Estimates, from a fitted model

Properties of Mo6Si5
ML-estimated formation energy: -0.44 eV/atom